Surrogate-model predictions

We ran surrogate HSE06 on C on O's site next to Na on Mg's site in MgO (Fm-3m) (remark: shallow levels aren't counted) and found that its position of the -1/-2 level above the VBM is 4.14 eV.